formula	symmetry	system	method	remark	result
tetragonal Ti5Se4(110)/rhombohedral NiTiO3(10-11) interface	-	-	ML-r2SCAN+rVV10	this method failed a lab check	work per unit area to separate the interface into two free surfaces 1.26 J m⁻²
interface between Ta(110) and ZnO(10−10) (wurtzite type)	-	-	ML-r2SCAN+rVV10	this method failed a lab check	reversible work per unit area to separate the interface into two free surfaces 2.77 J m⁻²
TiSi31	Cm	-	ML-r²SCAN	-	estimated energy gap 0.48 eV
orthorhombic GaPSe	Pnma	-	ML-r²SCAN	without LO-TO splitting	highest phonon wavenumber at q = 0 (without LO–TO splitting) 408 cm-1
crystalline NbPbN2 on amorphous HfSiO4	-	-	ML-r²SCAN	a learned potential made the glass	work of adhesion W_ad for rigid separation 0.71 J m⁻²
cubic CoSi2(111)/orthorhombic Ta3N5(110) Schottky contact	-	-	ML-r2SCAN+rVV10 with HSE06 band edges	this method failed a lab check	n-SBH 0.22 eV
orthorhombic Ga3Au3Ca	Pmmn	-	ML-r²SCAN	-	plasma frequency 4.92 eV
triclinic TiGe3O8	P1	Ge self-interstitial (Ge_i), in the growth that favours it most	ML-r2SCAN with HSE06 band edges	further charges may be stable	defect formation energy at mid-gap 1.28 eV
orthorhombic Al2Zn2Ti3	Immm	-	ML-r²SCAN	-	plasma frequency 2.96 eV
orthorhombic Ga2Ca2O5	Ima2	Cr replacing Ga (CrGa)	ML-HSE	further charges may be stable	(0/−) CTL above the VBM 3.90 eV
rhombohedral TmHf9Si6Ni14	R3m	-	ML-r²SCAN	-	plasma frequency 1.94 eV
monoclinic LaSeO4	C2	neutral vacancy on the Se sublattice (VSe), Se-rich	ML-r²SCAN	-	formation energy 4.39 eV
triclinic PdCuFe4BaO9	P-1	-	ML-r2SCAN+U	-	formation energy -1.64 eV per atom
amorphous Ge62Sb11As7Se20	-	-	ML-r2SCAN+rVV10	a learned potential made the glass	E_form 0.07 eV per atom
SrCaZnNiO6	P-1	-	ML-r²SCAN	-	estimated energy gap 0.31 eV
tetragonal AlLiSe2	P-4m2	-	ML-r²SCAN	-	hole mass 1.02 m₀
triclinic Pt6Ir6Ag4Sr9O45	P-1	(3-10) surface	ML-r²SCAN	-	E_surf 0.87 J m⁻²
cubic Ti4InP12	Im-3	-	ML-r²SCAN	-	K_0 117 GPa
orthorhombic TlSc3Mg2La3	Amm2	Mg and Tl on each other's sites, charge: 0	ML-r²SCAN	-	E_f (close antisite pair) 0.04 eV
hexagonal NiEu3I2O9	P63/mmc	neutral vacancy on the O sublattice (VO), O-rich	ML-r²SCAN	-	formation energy 1.67 eV
orthorhombic Mg8Bi2O11	Aem2	-	ML-r²SCAN	-	ε(0) 16.9
Li2TaNbO4	Pm	-	ML-HSE	-	estimated energy gap 1.75 eV
tetragonal OReAlGe	P4/nmm	-	ML-r²SCAN	-	estimated energy gap 0.00 eV
C9H12N2O6	P1	-	ML-r2SCAN+rVV10, averaged at 300 K	-	average hole effective mass 9.0 m₀